Machine-learning estimates for possibly hypothetical materials (not simulated directly)

Within ML-HSE06+D3, GaB3O6 [C2] is found to have a predicted band gap with spin-orbit coupling of 6.7 eV.
Within ML-hybrid DFT (HSE06), C₁₆H₁₀Br₁₂ [P1̄] is found to have a predicted band gap with spin-orbit coupling of 3.3 eV.
Within ML-hybrid DFT (HSE06), GdSiHBrF3 [Cmcm] is found to have a predicted band gap with spin-orbit coupling of 3.4 eV.
Mg₁₅Ga₂Co₃Rh₃ [P4mm] was studied in ML-DFT (r2SCAN), where its predicted band gap with spin-orbit coupling equals 0.0 eV.